Surrogate-model predictions

estimated r2SCAN+rVV10 gives Sc₃InN (111) on a Ta (100) substrate an ideal work of separation (W_sep) of 3.09 J/m^2.
estimated r2SCAN+rVV10 predicts that SrAg₅ (11-21) on a Ru (10-11) substrate has an ideal work of separation (W_sep) of 2.79 J/m^2.